ML estimates for possibly hypothetical materials (not simulated directly):

With ML-r²SCAN, we obtain for Ni7Si2Y3 (#166) a bulk resistivity × electron mean free path of 14.9 ×10⁻¹⁶ Ω m². With ML-r²SCAN, we obtain for Ag5AlAu6 (#65) a bulk resistivity × electron mean free path of 10.7 ×10⁻¹⁶ Ω m². Calculations on CuZn3Zr2 (#8) with ML-r²SCAN yield a bulk resistivity × electron mean free path of 16.5 ×10⁻¹⁶ Ω m². With ML-r²SCAN, we obtain for Hf3TiNi2 (P4/mmm) a bulk resistivity × electron mean free path of 13.2 ×10⁻¹⁶ Ω m².